Calculated results with some random noise added

Compound; Symmetry; System; Theory; Remark; Result
rocksalt magnesium oxide; -; interstitial chromium (Crᵢ) diffusion, +3 charge state, unpaired electrons: 3; approximate HSE06 hybrid DFT; "1 of the search's elastic bands or relaxations gave no result, which could hide a lower path; In r2SCAN a form with the displaced host atom further from the guest, or the host further rearranged, lies up to 0.8 eV below the lowest compact form"; migration barrier in all three dimensions 1.37 eV
AlAs; F-43m; Ca migration by the interstitial mechanism, zinc-blende, charge +2; approximate r2SCAN meta-GGA; -; migration barrier in all three dimensions 1.18 eV
β-gallium oxide; -; interstitial iron (Feᵢ) diffusion, +2 charge state, unpaired electrons: 4; approximate HSE06 hybrid DFT; -; migration barrier height along [0 1 0] 0.08 eV
zincblende zinc telluride; -; interstitial aluminum (Alᵢ) diffusion, +3 charge state; approximate r2SCAN meta-GGA; In r2SCAN a form with the displaced host atom further from the guest, or the host further rearranged, lies up to 0.5 eV below the lowest compact form; migration barrier in all three dimensions 0.74 eV
TiC; Fm-3m; Si migration by the vacancy mechanism, rock-salt, on Ti's site, paired with a vacancy of Ti; approximate r2SCAN meta-GGA; The C atoms round a vacancy of Ti can bond to each other in many ways, of which a search meets only some; migration barrier in all three dimensions 5.88 eV
C; Fd-3m; B migration by the interstitial mechanism, diamond-cubic, charge -1, unpaired electrons: 2; approximate HSE06 hybrid DFT; -; migration barrier in all three dimensions 3.33 eV
rutile titanium dioxide; -; interstitial cobalt (Coᵢ) diffusion, +3 charge state; approximate r2SCAN meta-GGA; "1 of the search's elastic bands or relaxations gave no result, which could hide a lower path; The test that the top is a first-order saddle didn't settle; At the highest saddle the closed shell isn't the lowest electronic state; If the spin changes on the way, to 2 unpaired electrons, the barrier in r2SCAN could be as low as 1.09 eV; If the spin changes on the way, to 2 unpaired electrons, the barrier in HSE06 could be as low as 0.88 eV; If the spin changes on the way, to 4 unpaired electrons, the barrier in r2SCAN in the smaller cell could be as low as 1.37 eV"; migration barrier height along [0 0 1] 2.59 eV
tetragonal tin monoxide; -; vacancy-assisted diffusion of substitutional fluorine on oxygen sites, +1 charge state; approximate HSE06 hybrid DFT; -; migration energy barrier Em parallel to the (0 0 1) plane 1.91 eV
wurtzite gallium nitride; -; interstitial fluorine (Fᵢ) diffusion, -1 charge state; approximate r2SCAN meta-GGA; -; migration barrier height along [0 0 1] 1.75 eV
monoclinic hafnium oxide; -; interstitial tantalum (Taᵢ) diffusion, +2 charge state, unpaired electrons: 1; approximate r2SCAN meta-GGA; -; migration barrier height along [1 0 1] 3.1 eV
hexagonal boron nitride; -; interstitial silicon (Siᵢ) diffusion, +2 charge state; approximate HSE06 hybrid DFT; -; migration energy barrier Em parallel to the (0 0 1) plane 0.54 eV
wurtzite aluminum nitride; -; interstitial antimony (Sbᵢ) diffusion, -1 charge state; approximate r2SCAN meta-GGA; r2SCAN's barrier changed by +0.52 eV from the smaller supercell to the larger, so it may not be converged in the cell's size; migration energy barrier Em parallel to the (0 0 1) plane 2.72 eV
bulk 2H-tungsten disulfide; -; interstitial hydrogen (Hᵢ) diffusion, +1 charge state; approximate HSE06 hybrid DFT; -; migration energy barrier Em parallel to the (0 0 1) plane 0.2 eV
bcc tantalum; -; vacancy-assisted diffusion of substitutional cobalt on tantalum sites; approximate r2SCAN meta-GGA; -; migration barrier in all three dimensions 1.79 eV
bixbyite indium oxide; -; interstitial cobalt (Coᵢ) diffusion, +3 charge state; approximate r2SCAN meta-GGA; "At the highest saddle the closed shell isn't the lowest electronic state; If the spin changes on the way, to 2 unpaired electrons, the barrier in r2SCAN in the smaller cell could be as low as 1.27 eV; If the spin changes on the way, to 4 unpaired electrons, the barrier in r2SCAN could be as low as 1.04 eV; If the spin changes on the way, to 4 unpaired electrons, the barrier in HSE06 could be as low as 0.83 eV"; migration barrier in all three dimensions 2.26 eV
bixbyite scandium oxide; -; interstitial phosphorus (Pᵢ) diffusion, +5 charge state; approximate HSE06 hybrid DFT; r2SCAN's barrier changed by -0.66 eV from the smaller supercell to the larger, so it may not be converged in the cell's size; migration barrier in all three dimensions 2.63 eV